Surrogate-model predictions

alpha-quartz SiO2 [P3221], Y_Si-F_i pair by surrogate HSE06 (remark: shallow levels aren't counted) => -1/-2 thermodynamic level (from VBM) 3.58 eV